Properties predicted by machine learning for known or invented materials

Crystal  Space group  System  Functional  Defect's deepest level, from the nearer band edge [eV]
MgSiO3  P2_1/c  Zn(i)  ML-r2SCAN, against HSE06's band edges  2.00
HgCd3S4  P-43m  N(S)  ML-r2SCAN+rVV10, against HSE06's band edges  0.54